Neural-network predictions (not calculations).

ML-DFT (r2SCAN) predicts that Ir2VSn (space group I4/mmm) has an asymptotic Curie temperature of 38 K.

ML-r²SCAN+U gives Co3O2F4 (space group P21) an asymptotic Curie temperature of -462 K.